{"compound": "AsCdSbSr2", "space_group": "Cmc21", "method": "ML-r2SCAN+rVV10", "hole density of states mass [m_e]": 0.45}
{"compound": "protactinium oxytribromide", "space_group": "C2/m", "system": "T/K = 300", "method": "ML-r2SCAN+rVV10", "median free path (heat carriers) [nm]": 4.0}
{"compound": "Ca2Ge4La2O15Ti", "space_group": "I-42m", "method": "ML-r2SCAN", "formation energy with spin-orbit coupling [eV/atom]": -2.77}
{"compound": "Ba2Ir4Mg3Pt2YZn6", "space_group": "Pmmn", "method": "ML-r2SCAN", "estimated band gap with spin-orbit coupling [eV]": 0.00}
{"compound": "Br5CdKMg", "space_group": "C2/c", "method": "ML-r2SCAN+rVV10", "cohesive energy [eV/atom]": 2.91}
{"compound": "N2O2SbTa", "space_group": "C2/m", "method": "ML-r2SCAN", "Debye temperature [K]": 448}
{"compound": "CdCr2O5", "space_group": "Cmcm", "method": "ML-HSE06", "largest atomic moment [μB]": 1.80}
{"compound": "Ge3Nb18S11Te6", "space_group": "P-6m2", "method": "ML-r2SCAN", "unscreened plasma energy of free electrons [eV]": 1.70}
{"compound": "Ru2AgSi", "space_group": "P4/mmm", "method": "ML-r2SCAN", "resistivity times mean free path along worst axis [×10⁻¹⁶ Ω m²]": 17.5}
{"compound": "Ge2H2NiO4", "space_group": "Pnnm", "system": "T/K = 300", "method": "ML-r2SCAN", "frequency below which heat is carried (90%) [cm-1]": 145}
{"compound": "OsTaTi4", "space_group": "P3m1", "method": "ML-r2SCAN", "largest atomic moment [μB]": 0.54}
{"compound": "Mg2ScCoO6", "space_group": "I4/mmm", "method": "ML-r2SCAN+U", "distance to the next valence band of its spin [eV]": 0.044}